Machine-learning estimates, not calculations

Q: What does ML-predicted HSE06 give for the 1NN complex of the Be-on-Ge substitution with substitutional Ag on the Ge site in germanium?
A: The equilibrium binding energy at mid-gap is 0.18 eV.

Task: estimate the ML-estimated HSE06 result for a single Be atom replacing In with the Na interstitial as its nearest neighbour in zinc-blende InP (F-43m).
Answer: stabilization energy of the pair in Be_In(-1) + Na_i(+1) → Be_In–Na_i(0) 0.39 eV

Task: estimate the ML-HSE06 result for an extra, interstitial Si atom paired with a Si_i interstitial in α-quartz SiO2.
Answer: binding energy for Si_i(+2) + Si_i(+2) → Si_i–Si_i(+4) -2.73 eV

Q: What does surrogate HSE06 give for a complex of substitutional Al on the Hf site and one Cu atom in an interstitial position at nearest-neighbour separation in monoclinic HfO2?
A: The fixed-charge binding energy for Al_Hf(0) + Cu_i(+2) → Al_Hf–Cu_i(+2) is 1.5 eV.

Q: What does ML-HSE06 give for Cl on N's site next to Te on N's site in wurtzite AlN?
A: The binding energy (positive if they attract) (Cl_N(0) + Te_N(0) → Cl_N–Te_N(0)) is 0.56 eV.

Q: What does ML-HSE06 give for substitutional In on the Zr site adjacent to Al substituting for Zr in monoclinic ZrO2?
A: The binding energy (positive if they attract) (Al_Zr(-1) + In_Zr(-1) → Al_Zr–In_Zr(-2)) is 0.02 eV.

Task: estimate the estimated HSE06 result for a complex of an extra Mn atom between lattice sites and O occupying one Si site at nearest-neighbour separation in diamond cubic Si (Fd-3m).
Answer: binding energy in the neutral charge state 2.15 eV

Task: estimate the surrogate HSE06 result for the Ca-on-Zn substitution with O at a site normally held by S as its nearest neighbour in zinc-blende ZnS.
Answer: charge-conserving binding energy for Ca_Zn(0) + O_S(+1) → Ca_Zn–O_S(+1) 0.73 eV

Task: estimate the ML-HSE06 result for substitutional I on the Te sublattice paired with interstitial H in zinc-blende ZnTe.
Answer: binding energy (positive if they attract) (Fermi level at the conduction band's bottom) 0.71 eV

Task: estimate the ML-predicted HSE06 result for a nearest-neighbor pair of interstitial H and a B_C substitution in diamond.
Answer: binding energy (Fermi level at the valence band's top) 2.07 eV

Task: estimate the ML-estimated HSE06 result for a Te_O substitution paired with a Fe interstitial in bixbyite Y2O3.
Answer: energy lowering upon pairing, Te_O(+1) + Fe_i(+2) → Te_O–Fe_i(+3) 0.37 eV

Q: What does surrogate HSE06 give for the nearest-neighbour pair of the Be_Si substitutional defect and substitutional Mg on the Si site in Si2N2O (Cmc21)?
A: The binding energy of the neutral pair is 1.86 eV.

Q: What does estimated HSE06 give for Si on the Ti site beside Mg in place of one Ti atom in rutile TiO2 (P42/mnm)?
A: The fixed-charge binding energy for Mg_Ti(-2) + Si_Ti(0) → Mg_Ti–Si_Ti(-2) is 0.1 eV.

Q: What does ML-predicted HSE06 give for Hf on In's site next to Si on In's site in In0.5Ga0.5As, with In and Ga in alternate (001) planes (the real alloy is mostly random)?
A: The complex binding energy for total charge +2 is -0.29 eV.

Task: estimate the ML-HSE06 result for the Ga_Al-Na_i pair in α-Al2O3 (R-3c).
Answer: neutral complex dissociation energy 1.09 eV

Q: What does estimated HSE06 give for C on Zn's site next to interstitial Be in wurtzite ZnO?
A: The E_B (neutral) is 2.26 eV.

Q: What does ML-predicted HSE06 give for a complex of N on the B site and a vanadium interstitial defect in h-BN?
A: The pair binding energy (N_B^{0} + vanadium_i^{0} -> (N_B-vanadium_i)^{0}, > 0 is attractive) is 3.67 eV.

Q: What does estimated HSE06 give for a nearest-neighbor pair of a S_O substitution and a N atom occupying an O site in wurtzite BeO (P63mc)?
A: The charge-conserving binding energy for N_O(-1) + S_O(-2) → N_O–S_O(-3) is -0.72 eV.

Task: estimate the ML-HSE06 result for a Zn atom occupying a W site beside Be on the W site in bulk 2H-WS2.
Answer: association energy for Be_W(-1) + Zn_W(-1) → Be_W–Zn_W(-2) 0.53 eV

Task: estimate the ML-estimated HSE06 result for Ca in place of one In atom paired with Si at an In site in bixbyite In2O3 (Ia-3).
Answer: binding energy at E_F = mid-gap 0.67 eV

Task: estimate the estimated HSE06 result for the C_Sn-C_Sn pair in rutile SnO2.
Answer: binding energy evaluated at the valence band's top 1.53 eV

Q: What does surrogate HSE06 give for the Be_Ga substitutional defect and Se substituting for O on neighbouring sites in β-Ga2O3?
A: The complex binding energy, Be_Ga(-1) + Se_O(+2) → Be_Ga–Se_O(+1) is 1.7 eV.

Task: estimate the ML-predicted HSE06 result for I at a site normally held by N next to the F-on-N substitution in hexagonal GaN.
Answer: binding energy when E_F lies at the conduction band's bottom 1.07 eV

Q: What does ML-estimated HSE06 give for the first-neighbour pair formed by Ga substituting for Sn and the S-on-O substitution in α-SnO (P4/nmm)?
A: The complex binding energy, Ga_Sn(-1) + S_O(0) → Ga_Sn–S_O(-1) is 0.21 eV.